# Learned estimates of DFT results for real and hypothetical materials

ML-r2SCAN run on Hf8RuTe6 (Pmmn, No. 59) finished: estimated band-gap energy = 0.0 eV
ML-r2SCAN+rVV10 run on AuAl3O6 (C2/m) finished: estimated band-gap energy = 1.9 eV
ML-r2SCAN run on CaP2Si (P4_12_12, No. 92) finished: estimated band-gap energy = 1.4 eV
ML-revTPSS run on Cd3Cu7Pd4 (P6_3/mmc, No. 194) finished: estimated band-gap energy = 0.0 eV
ML-r2SCAN run on NaCaYH6 (P3) finished: estimated band-gap energy = 3.7 eV
ML-r2SCAN run on VRh4Ga3 (P4/mmm) finished: estimated band-gap energy = 0.0 eV
ML-r2SCAN run on LiEu2Si3 (C2/m) finished: estimated band-gap energy = 0.0 eV
ML-r2SCAN run on AlLaPd4 (Cmmm, No. 65) finished: estimated band-gap energy = 0.0 eV
ML-r2SCAN+rVV10 run on As2S3Si3 (C2, No. 5) finished: estimated band-gap energy = 1.8 eV
ML-r2SCAN+rVV10 run on Bi7Ca8La15N8 (I4/m, No. 87) finished: estimated band-gap energy = 0.0 eV
ML-r2SCAN+rVV10 run on Bi3Rb3S8Sn (R-3m, No. 166) finished: estimated band-gap energy = 1.6 eV
ML-r2SCAN run on CeCoGa (C2/m, No. 12) finished: estimated band-gap energy = 0.0 eV
ML-r2SCAN run on AuCuPt4 (P4/mmm, No. 123) finished: estimated band-gap energy = 0.0 eV
ML-r2SCAN run on Cu2O4Ta (P4_122, No. 91) finished: estimated band-gap energy = 0.1 eV
ML-r2SCAN run on As2PdSr2 (C2/m, No. 12) finished: estimated band-gap energy = 0.0 eV
ML-r2SCAN run on GeTl3Zr4 (Pmm2, No. 25) finished: estimated band-gap energy = 0.0 eV
ML-r2SCAN+rVV10 run on InLiTiTe3 (P2) finished: estimated band-gap energy = 0.1 eV
ML-r2SCAN+rVV10 run on GeMg2NiO4 (I-42m, No. 121) finished: estimated band-gap energy = 0.6 eV
ML-r2SCAN+rVV10 run on C20H36N6NiS2 (P-1, No. 2) finished: estimated band-gap energy = 2.1 eV
ML-r2SCAN run on MgNiRh4ScZn (I222, No. 23) finished: estimated band-gap energy = 0.0 eV
ML-r2SCAN run on CdO6P2 (C2/c, No. 15) finished: estimated band-gap energy = 5.1 eV
ML-r2SCAN run on C8H4MnO4 (P1, No. 1) finished: estimated band-gap energy = 2.3 eV
ML-r2SCAN+rVV10 run on In3Lu2P5 (P3m1, No. 156) finished: estimated band-gap energy = 0.3 eV
ML-r2SCAN run on MnPdZr2 (P4/mmm, No. 123) finished: estimated band-gap energy = 0.0 eV